Approximate values: calculated results with some random noise added.

Next is a nearest-neighbor N_{C}–P_{Si} pair in 4H-silicon carbide, where approximate DFT-HSE06 puts the Eb (isolated defects minus complex) for neutral pair from neutral constituents at about 0.60 eV.
In the case of sample 23 of silicon contacted by amorphous Ti₀.₅₀Si₀.₅₀ with the Si atom at site 3 of plane 2 (adjacent to 2 Ti and 3 Si) replaced by Sb, the electron barrier height shift from approximate r²SCAN (VASP, relaxed) is about -0.16 eV.
The segregation energy E_seg from the Si₀.₅Ge₀.₅ interior for Si₀.₅Ge₀.₅ on (111) Si with As substitution for either Ge or Si at the interface (sheet concentration of 1.95×10¹⁴ atoms/cm²) (remark: the alloy is an ordered stand-in), according to approximate DFT-HSE06, is -0.1 eV.
Modelling Te-vacancy-assisted migration of Te-site Se in zinc telluride (neutral charge state) with approximate DFT-HSE06, one finds that the highest saddle-point energy for solute jumps is 1.53 eV.
